Estimates, from a fitted model

# ML-estimated band gap [eV]; ML-estimated thermal conductivity [W m⁻¹ K⁻¹]; ML-estimated static dielectric constant; ML-estimated compression modulus [GPa]
Rb3Nb9(TeO8)4 is 3.34 1.47 49.7 73
HgAgB₅O₉ is 3.19 2.63 6.4 80
HfTeO is 1.23 3.92 20.7 51
IrMgNi₃O₆ is 1.13 6.3 10.8 190
Ca₅B₃ClO₉ is 6.09 2.66 9.4 90
CoTl₄I₆ is 2.37 0.374 12.3 15
CuScSe3Sr is 1.71 1.44 16.7 55
Mg₀.₀₂Zn₀.₉₈O is 3.32 25.1 8.1 140
SrNa₂GeTe₄ is 1.37 0.82 13.2 22
NaSeO₃F is 4.89 1.68 6.1 24
Tl₂CeSi₂S₇ is 2.26 0.71 13.6 30
Eu₇.₁₂₅O₀.₃₇₅N₄C₆ is 1.35 3.11 14.3 69
Rb₂Sn₀.₉₈Ga₀.₀₂Cl₅.₉₇ is 4.27 0.94 6.5 12
K0.75Na0.25I is 5.70 1.26 5.7 13
Mg₀.₇₅Zn₀.₂₅Bi₂O₆ is 1.88 7.7 15.1 150
OsMgClO₄ is 1.56 3.03 6.6 31